These calculated values have been blurred a little, so none is exact

monoclinic HfO2 (P21/c), Lu on Hf's site next to Mg on Hf's site / approximate HSE06 (remark: the host may rearrange around Lu_Hf–Mg_Hf(-1)) / binding energy for Lu_Hf (q = -1) + Mg_Hf (q = 0) ⇌ (Lu_Hf-Mg_Hf) (q = -1) (positive if bound) 0.22 eV
4H-SiC, B_Si–Mg_Si / approximate HSE06 (remark: B_Si–Mg_Si can rearrange into a lower defect) / binding energy for neutral defects (positive if bound) 0.83 eV